Machine-learning estimates, not calculations

Formula; Theory; Remark; W_sep [J/m2]
cubic BaNbO3 (100)/hexagonal MoSe2 (0001) interface; ML-estimated r2SCAN+rVV10; this method failed a lab check: work of separation; 1.1
trigonal SrZn2P2 (10-11)/orthorhombic MgSiN2 (100) interface; ML-estimated r2SCAN+rVV10; -; 1.11
Cmcm ScGe2(021) on F-43m GaP(110); ML-estimated r2SCAN+rVV10; this method failed a lab check: work of separation; 1.3
cubic Ca (111)/orthorhombic CsS (010) interface; ML-estimated r2SCAN+rVV10; this method failed a lab check: work of separation; 1.2
hexagonal Be (0001)/orthorhombic CaAg (001) interface; ML-estimated r2SCAN+rVV10; -; 2.18
F-43m AlAs(110) on Fd-3m ZnFe2O4(100); ML-estimated r2SCAN+rVV10; -; 2.63
rhombohedral KBiS2 (10-14)/cubic Ag3PO4 (100) interface; ML-estimated r2SCAN+rVV10; -; 0.84
cubic Mo3Ge (100)/hexagonal ZrNi3 (10-11) interface; ML-estimated r2SCAN+rVV10; -; 4.93
tetragonal MgF2 (100)/cubic NaF (100) interface; ML-estimated r2SCAN+rVV10; -; 0.27
orthorhombic TiB (210)/rhombohedral RbNdSe2 (10-14) interface; ML-estimated r2SCAN+rVV10; this method failed a lab check: work of separation; 1.24
Pbcn AlTaO4(010) on R-3m RbHoO2(10-11); ML-estimated r2SCAN+rVV10; -; 0.69
Im-3m W(111) on P6/mmm ScB2(10-11); ML-estimated r2SCAN+rVV10; -; 3.52
hexagonal SrAg5 (0001)/hexagonal TaSi2 (0001) interface; ML-estimated r2SCAN+rVV10; -; 2.29
Ir(001) on ZrN(001) (rock salt structure); ML-estimated r2SCAN+rVV10; this method has passed no lab check, and failed one on pairs that react; 4.05
orthorhombic YSi (010)/orthorhombic SrHfO3 (001) interface; ML-estimated r2SCAN+rVV10; this method failed a lab check: work of separation; 1.41
monoclinic Ta6S (10-1)/tetragonal CsAuCl3 (112) interface; ML-estimated r2SCAN+rVV10; this method failed a lab check: work of separation; 2.4
Fm-3m HgPo(110) on P63/mmc Hf3Al3C5(0001); ML-estimated r2SCAN+rVV10; -; 2.22
tetragonal Nb5Te4 (110)/trigonal GeO2 (10-10) interface; ML-estimated r2SCAN+rVV10; this method failed a lab check: work of separation; 1.53
Pnma Ni3B(010) on Pmmn Cu3Al(021); ML-estimated r2SCAN+rVV10; -; 4.68
La(111) on Ni2B(101) (CuAl2 structure); ML-estimated r2SCAN+rVV10; this method has passed no lab check, and failed one on pairs that react; 3.65
cubic ZrN (100)/cubic Nb3Pt (100) interface; ML-estimated r2SCAN+rVV10; -; 3.11
orthorhombic KNbO3 (010)/cubic BeTe (110) interface; ML-estimated r2SCAN+rVV10; -; 1.33
cubic Pt (111)/cubic Y2C3 (110) interface; ML-estimated r2SCAN+rVV10; -; 3.6
Fd-3m TiW(111) [bcc (111)] on Fd-3m YNi2(111); ML-estimated r2SCAN+rVV10; -; 3.87